* Sn0.0625Si0.9375/Ge0.0625Si0.9375 heterostructure grown on Ge(001): ML-HSE06 + SOC (remark: this method failed a lab check) hole barrier from Si0.9375Sn0.0625 into Si0.9375Ge0.0625 0.02 eV
* Al0.1875Ga0.8125As0.875P0.125/Al0.6875In0.3125P heterostructure grown on AlAs0.0625P0.9375(001): ML-HSE06 + SOC (remark: this method failed a lab check) hole barrier from Al0.1875Ga0.8125As0.875P0.125 into In0.3125Al0.6875P 0.77 eV
* In0.8125Al0.1875As0.5P0.5/Zn0.5Cd0.5Se0.6875Te0.3125 heterostructure grown on MgSe(110): ML-HSE06 + SOC (remark: this method failed a lab check) hole barrier from In0.8125Al0.1875As0.5P0.5 into Zn0.5Cd0.5Se0.6875Te0.3125 0.17 eV
* In0.4375Ga0.5625As0.5625P0.4375/In0.3125Al0.6875As0.5Sb0.5 heterostructure grown on In0.375Al0.625As(110): ML-HSE06 + SOC (remark: this method failed a lab check) hole barrier from In0.4375Ga0.5625As0.5625P0.4375 into In0.3125Al0.6875As0.5Sb0.5 -0.47 eV
* Ga0.875In0.125As/Al0.6875Ga0.3125As0.9375P0.0625 heterostructure grown on AlAs0.875P0.125(110): ML-HSE06 + SOC (remark: this method failed a lab check) hole barrier from In0.125Ga0.875As into Al0.6875Ga0.3125As0.9375P0.0625 0.52 eV
* Ga0.8125In0.1875Sb/CdTe0.25S0.75 heterostructure grown on InAs0.5P0.5(110): ML-HSE06 + SOC (remark: this method failed a lab check) hole barrier from In0.1875Ga0.8125Sb into CdS0.75Te0.25 1.57 eV
* Ga0.5625Al0.4375As/Al0.5In0.5P heterostructure grown on GaAs0.125P0.875(001): ML-HSE06 + SOC (remark: this method failed a lab check) hole barrier from Al0.4375Ga0.5625As into In0.5Al0.5P 0.57 eV
* Mg0.5Zn0.5Se/Al0.625In0.375As heterostructure grown on GaAs0.125P0.875(001): ML-HSE06 + SOC (remark: this method failed a lab check) hole barrier from Zn0.5Mg0.5Se into In0.375Al0.625As -1.20 eV
* GaSb/Cd0.5625Mg0.4375Se on InAs(001): ML-HSE06 + SOC (remark: this method failed a lab check) hole barrier from GaSb into Cd0.5625Mg0.4375Se 1.82 eV
* InAs0.75P0.25/In0.5Al0.4375Ga0.0625As0.875Sb0.125 on GaSb(001): ML-HSE06 + SOC (remark: this method failed a lab check) hole barrier from InAs0.75P0.25 into In0.5Al0.4375Ga0.0625As0.875Sb0.125 -0.08 eV
* GaP0.375As0.625/Al0.5625Ga0.4375As0.4375Sb0.5625 heterostructure grown on GaAs(001): ML-HSE06 + SOC (remark: this method failed a lab check) hole barrier from GaAs0.625P0.375 into Al0.5625Ga0.4375As0.4375Sb0.5625 -0.59 eV
* Cd0.6875Zn0.3125Se/In0.5625Al0.3125Ga0.125As heterostructure grown on InP(001): ML-HSE06 + SOC (remark: this method failed a lab check) hole barrier from Zn0.3125Cd0.6875Se into In0.5625Al0.3125Ga0.125As -0.65 eV
* InSb0.125As0.875/Ga0.5625Al0.4375Sb heterostructure grown on GaSb(001): ML-HSE06 + SOC (remark: this method failed a lab check) hole barrier from InAs0.875Sb0.125 into Al0.4375Ga0.5625Sb -0.27 eV
* GaSb0.1875As0.8125/Al0.875In0.125Sb heterostructure grown on ZnTe(001): ML-HSE06 + SOC (remark: this method failed a lab check) hole barrier from GaAs0.8125Sb0.1875 into In0.125Al0.875Sb 0.06 eV
* Al0.3125In0.6875P/Zn0.8125Cd0.1875S0.75Te0.25 heterostructure grown on GaAs(001): ML-HSE06 + SOC (remark: this method failed a lab check) hole barrier from In0.6875Al0.3125P into Zn0.8125Cd0.1875S0.75Te0.25 0.14 eV
* Ge0.96875Si0.03125/In0.125Al0.125Ga0.75As0.9375Sb0.0625 heterostructure grown on In0.375Ga0.625P(001): ML-HSE06 + SOC (remark: this method failed a lab check) hole barrier from Si0.03125Ge0.96875 into In0.125Al0.125Ga0.75As0.9375Sb0.0625 0.46 eV
* In0.0625Ga0.9375As0.5P0.5/Ge on GaAs(001): ML-HSE06 + SOC (remark: this method failed a lab check) hole barrier from In0.0625Ga0.9375As0.5P0.5 into Ge -0.72 eV
* Sn0.0625Si0.9375/Al0.5Ga0.5As0.5P0.5 heterostructure grown on GaAs(001): ML-HSE06 + SOC (remark: this method failed a lab check) hole barrier from Si0.9375Sn0.0625 into Al0.5Ga0.5As0.5P0.5 0.41 eV
* Ga0.3125In0.6875As/In0.6875Al0.125Ga0.1875As heterostructure grown on GaAs(001): ML-HSE06 + SOC (remark: this method failed a lab check) hole barrier from In0.6875Ga0.3125As into In0.6875Al0.125Ga0.1875As 0.08 eV
* Ge/In0.1875Al0.8125As0.6875Sb0.3125 heterostructure grown on InP(001): ML-HSE06 + SOC (remark: this method failed a lab check) hole barrier from Ge into In0.1875Al0.8125As0.6875Sb0.3125 0.76 eV
* In0.6875Al0.1875Ga0.125As/AlAs0.25P0.3125Sb0.4375 heterostructure grown on InP(110): ML-HSE06 + SOC (remark: this method failed a lab check) hole barrier from In0.6875Al0.1875Ga0.125As into AlAs0.25P0.3125Sb0.4375 0.07 eV
* Al0.3125Ga0.6875As0.8125P0.1875/CdS on AlAs0.375Sb0.625(001): ML-HSE06 + SOC (remark: this method failed a lab check) hole barrier from Al0.3125Ga0.6875As0.8125P0.1875 into CdS 1.34 eV
* In0.3125Ga0.6875As0.75Sb0.25/GaAs0.375Sb0.625 on In0.25Ga0.75As(001): ML-HSE06 + SOC (remark: this method failed a lab check) hole barrier from In0.3125Ga0.6875As0.75Sb0.25 into GaAs0.375Sb0.625 -0.26 eV
* Al0.125Ga0.875As0.8125P0.1875/Zn0.5625Cd0.4375S0.8125Te0.1875 heterostructure grown on GaAs(001): ML-HSE06 + SOC (remark: this method failed a lab check) hole barrier from Al0.125Ga0.875As0.8125P0.1875 into Zn0.5625Cd0.4375S0.8125Te0.1875 0.70 eV